Estimates, from a fitted model

For each compound: ML-estimated melting point [K]; ML-estimated polycrystalline shear modulus [GPa]; ML-estimated volume per atom [Å³]; ML-estimated thermal conductivity k [W/m·K]; ML-estimated formation enthalpy [eV/atom]
SmBiSe: 1624 32.6 27.3 10.9 -1.44
Co3SiPt4: 1532 82 13.37 31.9 -0.29
Ca3Ni2Br10: 985 10.2 28.5 1.43 -1.65
MoF4: 663 23.7 12.94 4.05 -2.50
PrIr4As12: 1667 76 18.52 4.06 -0.58
K0.12Cs0.88Cl: 877 8.7 36.4 0.64 -2.29
gallium vanadate: 1305 54 11.91 3.86 -2.29
Ag2Sb4Te7: 787 17.4 29.8 1.56 -0.14
FBr: 250 6.0 21.9 1.32 -0.58
Rb3MnBr5: 772 7.1 36.1 0.78 -1.80
indium(III) chloride: 681 7.8 26.5 1.69 -1.40
Pr26Ru8Al9: 1032 21.5 26.7 0.86 -0.39
GdNdO3: 2445 68 14.96 2.09 -3.76
Cs2PBr7: 689 5.7 35.0 0.448 -1.14
Li2BaZnP2O8: 1358 40.8 11.85 1.86 -2.76
Rb0.14Cs0.86Cl: 880 9.0 36.1 0.64 -2.29